# A fitted model's guesses for materials that may not exist (not calculations)

We ran ML-r²SCAN+U+rVV10 on C4H6SrO6 [#14] and found that its lattice vibrational free energy at 200 K is 176 meV atom⁻¹. We ran ML-r²SCAN+rVV10 on Ca2Sn3O8 [R-3m] and found that its lattice vibrational free energy at 200 K is 57 meV atom⁻¹. We ran ML-r²SCAN on PrPSe [Pnma] and found that its lattice vibrational free energy at 200 K is 8 meV atom⁻¹. When AlCo2GaO12Tl4 [#166] is calculated with ML-r²SCAN+U, the lattice vibrational free energy at 200 K is 52 meV atom⁻¹.